ML-r2SCAN+rVV10 predicts that a-S0.35Ge0.27Sb0.2Se0.18 (remark: a learned potential made the glass) has a formation energy per atom of -0.16 eV atom⁻¹.
ML-r2SCAN+rVV10 predicts that a-Ta0.47Nb0.31Ba0.22O2.17 (remark: a learned potential made the glass) has a formation energy per atom of -3.08 eV atom⁻¹.
ML-r2SCAN+rVV10 predicts that amorphous Sc68Co27Lu5 oxide (remark: a learned potential made the glass) has a formation energy per atom of -3.32 eV atom⁻¹.
ML-r2SCAN+rVV10 predicts that a-Si0.67La0.33 (2.021 g/cc) (remark: a learned potential made the glass) has a formation energy per atom of -0.41 eV atom⁻¹.
ML-r2SCAN+rVV10 predicts that a-S-In-Hf (25 at.% In and 25 at.% Hf, balance S) (remark: a learned potential made the glass) has a formation energy per atom of -1.09 eV atom⁻¹.
ML-r2SCAN+rVV10 predicts that a-Ti0.57Y0.23Ta0.2O1.98 (remark: a learned potential made the glass) has a formation energy per atom of -3.40 eV atom⁻¹.
ML-DFT (r2SCAN) gives amorphous Fe95Zn5 (remark: a learned potential made the glass) a formation energy per atom of 0.11 eV atom⁻¹.
ML-r2SCAN+rVV10 predicts that a-P0.66In0.23Ga0.11O2.16 (remark: a learned potential made the glass) has a formation energy per atom of -2.27 eV atom⁻¹.